Sr5TaV4O17 (space group P21)
functional: ML-r2SCAN+U
hole effective mass mp*: 21.3 m₀

SbI3(0001) deposited on LaS(100)
functional: ML-r2SCAN+rVV10
remark: this method failed a lab check
work of separation: 1.03 J/m^2

Pt3Sn(111) bonded to YAlO3(010)
functional: ML-r2SCAN+rVV10 with HSE06 band edges
electron Schottky barrier: 4.48 eV

LiSbF6 (space group No. 148), (01-12) surface plane, from the bulk band edges
functional: ML-DFT (r2SCAN)
ionization potential (IP): 11.12 eV

PbHf2O5 (space group No. 2)
functional: ML-DFT (r2SCAN)
estimated band-gap energy: 3.00 eV

Y2IrB10 (space group No. 55), (041) surface plane
functional: ML-DFT (r2SCAN)
specific surface energy: 1.82 J/m^2

In5AgMo3Se2S12 (space group No. 216), temperature: 300
functional: ML-r2SCAN+rVV10
average LTC at 300 K excluding isotope scattering, from r2SCAN Boltzmann transport calculations: 1.95 W m⁻¹ K⁻¹

NiS (2L)
functional: ML-r2SCAN+rVV10
remark: this method failed a lab check
work of separation: 0.454 J/m^2